Properties predicted by machine learning

Within ML-r2SCAN, Mg2HfZrO6 (R3) is found to have a max. polar LO freq. of 756 cm⁻¹.
Within ML-r2SCAN+U, Ca2TaVO6 (P-1) is found to have a minimum lattice thermal conductivity of 1.66 W/m-K.